| compound | symmetry | method | highest plasma frequency [eV] |
|---|---|---|---|
| Sr3MgSi4Ge2Os2Pd6 | P63/mmc | ML-r2SCAN | 3.78 |